# Predictions of a model fitted to DFT for real and hypothetical materials

Zn6NiZr2 (P-3m1) was studied in ML-DFT-r2SCAN, where its shear modulus equals 36.6 GPa.

Within ML-DFT-PBEsol, RhSnMg7TmDy (Pnma) is found to have an incompressibility of 55 GPa.

Within ML-r²SCAN+rVV10 with HSE06 band edges, Fm-3m PrN(100) on F-43m InP(111)A, fit 2 (remark: 4f levels left out) is found to have a band offset VBM(PrN) − VBM(InP) of -0.16 eV.

Within ML-DFT-r2SCAN, amorphous Zr18.9Nb9.1Al4.6O67.4 (remark: a learned potential made the glass) is found to have a low-frequency dielectric constant of 21.6.

ErPt2 on ZnSe(001) was studied in ML-DFT-r2SCAN, where its interface energy per unit area equals 0.09 J/m2.

Within ML-r²SCAN+rVV10, the (10-11) surface of CsW3Te3 (R-3) is found to have a WF of 3.67 eV.

AgSb2F11 (I4/mcm) was studied in ML-DFT-HSE06, where its optical permittivity ε_opt equals 2.09.

Within ML-DFT-PBEsol, CrSrN3 (Pm-3m) is found to have a ρ(300 K) of 37.0 μΩ cm.

Within ML-DFT-PBEsol, the (010) surface of Sr4Pd9Ga24 (C2/m) is found to have a WF of 3.90 eV.

Within ML-DFT-r2SCAN, In4Y3LaO12 (Pm) is found to have a ΔEf of -2.83 eV atom⁻¹.

Sc4Rb3Cs3Br18 (I-4) was studied in ML-r²SCAN and r²SCAN+rVV10, where its static dielectric constant κ equals 6.7.

Within ML-r²SCAN+rVV10, a P-3m1 BaMg2Bi2 (0001)/P2_13 CoSi (110) junction (remark: this method failed a lab check) is found to have a work of separation (WoS) of 1.43 J/m2.

VF4 in bilayer form was studied in ML-r²SCAN+rVV10 (remark: this method failed a lab check), where its reversible work of separation per unit interface area equals 0.268 J/m2.

amorphous Zn13.5W8In7.7Sn7.3O63.6 was studied in ML-DFT-r2SCAN (remark: a learned potential made the glass), where its low-frequency dielectric constant equals 14.9.

an amorphous SiO2–HfO2 dielectric stack whose bismuth oxide interlayer contains 3.6×10¹⁴ cations per square centimetre was studied in ML-DFT-r2SCAN (remark: a learned potential made the glass; this method failed a lab check; the HfO2 is largely crystalline), where its ΔVt equals -0.719 V.

F-43m BN (111)B with a Cmmm Nb5B6 (010) overlayer, fit 3 was studied in ML-r²SCAN+rVV10 with HSE06 band edges (remark: this method failed a lab check), where its electron injection barrier equals 3.28 eV.

Be2ReO(OH)N2 (Pmn21) was studied in ML-DFT-r2SCAN, where its ε_elec from r2SCAN equals 7.17.

Within ML-DFT-PBEsol, RaSnB2O6 (P2/m) is found to have a shear modulus of 39.5 GPa.

Within ML-r²SCAN+rVV10, the interface between TiAl (101) and S-terminated Ti2SC (0001) (remark: this method failed a lab check) is found to have an interfacial cleavage energy of 2.79 J/m2.

Cu diffusion via vacancies in CuBO2 (Fddd) (ion charge: 3, path: the easiest) was studied in ML-HSE06 on a learned potential's paths, where its Em equals 0.72 eV.

amorphous Si23B26S27Se24 was studied in ML-DFT-r2SCAN (remark: a learned potential made the glass), where its low-frequency dielectric constant equals 6.89.

Within ML-DFT-r2SCAN, the (21-30) surface of Al5C3N (P63/mmc) is found to have a surface energy γ of 1.90 J/m2.

Within ML-r²SCAN+U+rVV10, Fe2Tl3Sc5Se5S12O18 (P2_1) is found to have an incompressibility of 32.2 GPa.

P4_2/ncm AuBr (001) deposited on P4_2/mnm SnO2 (100) was studied in ML-r²SCAN+rVV10 with HSE06 band edges, where its band offset VBM(AuBr) − VBM(SnO2) equals 2.91 eV.

Within ML-DFT-r2SCAN, Si (100) covered by TaPd2, with Ga segregated at the interface is found to have an interface energy per unit area of 0.17 J/m2.

amorphous Si22.2Ta7.2La3.3O67.3 was studied in ML-DFT-r2SCAN (remark: a learned potential made the glass), where its formation energy E_f equals -3.00 eV atom⁻¹.

Within ML-r²SCAN+rVV10, amorphous (In0.57La0.43)2O3 (remark: a learned potential made the glass) is found to have a volumetric mass density of 6.53 g cm⁻³.

Substitutional Cl on the O site (Cl_O) in ordered Ba0.8Sr0.2O (I4/m) was studied in ML-r²SCAN with HSE06 band edges (remark: further charges may be stable), where its (+/0) level relative to the valence band maximum equals 3.49 eV.

Within ML-r²SCAN+rVV10, In31LiTe16Se32 (Cm) is found to have an estimated band gap Eg of 1.18 eV.

Within ML-DFT-r2SCAN, the (103) surface of PdAu2GeO4 (I-42d) is found to have a surface energy γ of 0.62 J/m2.

Ba27S26Te (Fm-3m) was studied in ML-DFT-r2SCAN, where its estimated band gap Eg equals 2.45 eV.

amorphous Si25.2Al8.7Te5.5O32.7N27.9 was studied in ML-r²SCAN with HSE06's shift (remark: a learned potential made the glass; this method failed a lab check), where its estimated optical band gap Eg from the Tauc plot equals 3.99 eV.